- SrS in Fm-3m, iodine-for-sulfur substitution: ML-r²SCAN+rVV10 with HSE06 band edges (remark: further charges may be stable) E_CBM - E(+/0) 0.1 eV
- Cs8Al4InB3S16 in P212121: ML-r²SCAN E_b (electron polaron) 89 meV